ML estimates for real and hypothetical materials

At the ML-r2SCAN+rVV10 level, C12H10ClN3O4 (P-1) shows an electron effective mass of 8 m_e. At the ML-r²SCAN level, CaOSe (Cmce) shows an electron effective mass of 0.4 m_e. At the ML-r²SCAN level, Mg3CdAl8O16 (P6_3mc) shows an electron effective mass of 0.4 m_e. At the ML-r2SCAN+rVV10 level, Fr2RbLaCl6 (Fm-3m) shows an electron effective mass of 7 m_e. According to ML-r2SCAN+U, Rb2UOCl5 (I4mm) has an electron effective mass of 13 m_e. According to ML-r2SCAN+rVV10, Rb5AgBi2 (P6_3/mmc) has an electron effective mass of 0.16 m_e. At the ML-r²SCAN level, Ca6O(BO3)3F (Pbcm) shows an electron effective mass of 0.6 m_e. According to ML-r²SCAN, MgNi3Fe5Cr3O16 (Cm) has an electron effective mass of 9 m_e. According to ML-r2SCAN+rVV10, Pb2HgO2Cl2 (C2/m) has an electron effective mass of 0.5 m_e. According to ML-r2SCAN+U, BaCr(AsO4)2 (C2/m) has an electron effective mass of 4 m_e. According to ML-r2SCAN+rVV10, Na2LaBiSe4 (P2/m) has an electron effective mass of 0.4 m_e. At the ML-r2SCAN+rVV10 level, C5H3BrCuNS (P21/c) shows an electron effective mass of 5 m_e. At the ML-r²SCAN level, Sr3CdS4 (P4/mmm) shows an electron effective mass of 0.3 m_e. At the ML-r²SCAN level, HfMg3BeS6 (Pm) shows an electron effective mass of 0.7 m_e. According to ML-r2SCAN+rVV10, Rb2Tl2PbBr6 (C2/m) has an electron effective mass of 0.6 m_e. According to ML-HSE06 with spin-orbit coupling where it matters, over all directions, CaYSi4N7 (P6_3mc) has an electron effective mass of 0.5 m_e. At the ML-r²SCAN level, Al2SiO2N2 (P4_122) shows an electron effective mass of 0.4 m_e. According to ML-r2SCAN+U, SrCoF5 (C2/c) has an electron effective mass of 33 m_e. According to ML-r²SCAN, CsLuW2O8 (P2/c) has an electron effective mass of 5 m_e. According to ML-r²SCAN, BeZnBi2F8 (P-4m2) has an electron effective mass of 1.0 m_e. At the ML-r2SCAN+rVV10 level, KRb2BAs2 (C2/c) shows an electron effective mass of 0.5 m_e. According to ML-r2SCAN+U, Fe2As2O7 (C2/m) has an electron effective mass of 0.4 m_e. According to ML-r²SCAN, Zn2InAgWO7 (P2/c) has an electron effective mass of 0.9 m_e. According to ML-r2SCAN+U, LiMnScF6 (P-31c) has an electron effective mass of 15 m_e. According to ML-r2SCAN+rVV10, Rb3ZrUPaCuSe9 (P2/c) has an electron effective mass of 9 m_e. According to ML-r2SCAN+U, AlPaSi2O8 (I-4m2) has an electron effective mass of 31 m_e. At the ML-r2SCAN+rVV10 level, C7H12Br6P6O6 (C2) shows an electron effective mass of 5 m_e. According to ML-r2SCAN+rVV10, Li3TaTeSe3 (Aea2) has an electron effective mass of 1.7 m_e. At the ML-r²SCAN level, osmium sesquisilicide (P-4c2) shows an electron effective mass of 1.1 m_e. At the ML-r2SCAN+U level, LiCrGe2O6 (C2/c) shows an electron effective mass of 2.7 m_e. At the ML-r2SCAN+rVV10 level, K6F5I (C2/c) shows an electron effective mass of 0.5 m_e. According to ML-r2SCAN+rVV10, Rb2NaVSe4 (Fddd) has an electron effective mass of 2.3 m_e.